Surrogate-model predictions

{"compound": "Ibam SiS2(010) on Pnma CuSbS2(001)", "method": "surrogate r2SCAN+rVV10", "interfacial work of separation [J/m2]": 0.27}